Predictions of a model fitted to DFT for possibly hypothetical materials

When the Cu-Zn-Al compound Cu₄ZnAl₃ (Pmma) is calculated with ML-r2SCAN meta-GGA, the ⟨ε2^inter⟩ (800–2500 nm) is 31.